These calculated values have been blurred a little, so none is exact.

For a nearest-neighbor Zr_Al–Zr_Al pair in alpha-Al2O3, the approximate HSE06 hybrid DFT E(-1/0) - E_VBM is 6.65 eV.
The table lists the approximate r2SCAN meta-GGA E(-2/-1) - E_VBM for a nearest-neighbor Ti_Al–Y_Al pair in alpha-Al2O3 (#167) as 7.18 eV.
Checked the approximate r2SCAN meta-GGA E(+2/+3) - E_VBM for C on O's site next to Y on Al's site in α-Al2O3 (R-3c) (remark: the host may rearrange around C_O–Y_Al(+2)) and got about 2.0 eV.
Going by approximate r2SCAN meta-GGA, the E(-4/-3) - E_VBM for the W_Hf defect in HfO2 (#29) (remark: some electrons of W_Hf(-4) may be the host's own) should be 4.47 eV.
The approximate r2SCAN meta-GGA result for the E(-1/+1) - E_VBM of a nearest-neighbor O_C–H_i pair in 4H-SiC is about 2.1 eV.
Approximate r2SCAN meta-GGA E(+1/+2) - E_VBM for a nearest-neighbor Mn_Ga–F_i pair in wurtzite GaN (#186) (remark: Mn_Ga–F_i can rearrange into a lower defect): about 0.49 eV.
Modelling a nearest-neighbor Si_Y–Zr_Y pair in bixbyite Y2O3 with approximate PBE0, one finds that the E(-2/-1) - E_VBM is 5.94 eV.
In this work, the E(-3/-1) - E_VBM for C on O's site next to Si on Al's site in alpha-Al2O3 (R-3c) at the approximate r2SCAN meta-GGA level is about 6.4 eV.
The approximate HSE06 hybrid DFT value of the E(-1/0) - E_VBM for a nearest-neighbor Si_Ga–V_As pair in zinc-blende GaAs (remark: Si_Ga–v_As(-1) can rearrange into a lower defect; Si_Ga–v_As can rearrange into a lower defect) is 1.10 eV.
For a system consisting of N on O's site next to Y on Al's site in alpha-Al2O3 (R-3c), the approximate HSE06 hybrid DFT E(0/+1) - E_VBM is about 2.31 eV.
The approximate r2SCAN meta-GGA E(-1/0) - E_VBM for a nearest-neighbor Nb_Mo–V_Mo pair in molybdenite (MoS2) (#194) is -0.39 eV.
Q: What is the approximate HSE06 hybrid DFT E(0/+1) - E_VBM for In on Ga's site next to N on O's site in beta-Ga2O3 (C2/m)? A: about 1.2 eV.
In the approximate HSE06 hybrid DFT description of Si on Hf's site next to a vacancy of Hf in HfZrO4 (Pc, an ordered alloy) (remark: the host may rearrange around Si_Hf–v_Hf(-1); Si_Hf–v_Hf(-4) may not be converged), the E(-4/-1) - E_VBM is 1.75 eV.
We consider a nearest-neighbor P_Ge–V_Si pair in zinc-blende Si0.5Ge0.5 (#216, an ordered alloy), for which the approximate r2SCAN meta-GGA E(-1/0) - E_VBM is 0.7 eV.
Within approximate HSE06 hybrid DFT, the E(0/+1) - E_VBM for a nearest-neighbor Al_Si–Ge_Si pair in alpha-quartz SiO2 comes to about 0.35 eV.
Approximate HSE06 hybrid DFT puts the E(0/+1) - E_VBM for a nearest-neighbor Al_Ga–F_i pair in InGaZnO4 (#10, an ordered alloy) (remark: Al_Ga–F_i(+1) can rearrange into a lower defect; Al_Ga–F_i can rearrange into a lower defect) at 0.4 eV.
Within the approximate r2SCAN meta-GGA approximation, the E(-2/-1) - E_VBM for Li on Zn's site next to Li on Zn's site in InGaZnO4 (P2/m, an ordered alloy) takes the value about 0.22 eV.
